Properties predicted by machine learning for possibly hypothetical materials (not simulated directly):

Calculations on strontium orthogermanate (P2_1/c) with ML-DFT (r2SCAN) yield a static relative permittivity of 12.2. With ML-r2SCAN+U and HSE06, we obtain for CoGeO3 (C2/c) a static relative permittivity of 8.6. Calculations on Na2La2B2TeO10 (P21/c) with ML-DFT (r2SCAN) yield a static relative permittivity of 11.2. With ML-r2SCAN+U and HSE06, we obtain for Mg3Mn3ZnNiO8 (P1) a static relative permittivity of 12.8. Calculations on Ac3AsS3 (R3c) with ML-B3LYP yield a static relative permittivity of 22.1. Calculations on CGe2NbNi3O11 (R32) with ML-r2SCAN+U and HSE06 yield a static relative permittivity of 11.6. Calculations on Ga2Ti2O7 (P21/c) with ML-DFT (r2SCAN) yield a static relative permittivity of 11.0. Calculations on SrMo2WSe9 (P-1) with ML-r2SCANh yield a static relative permittivity of 12.7.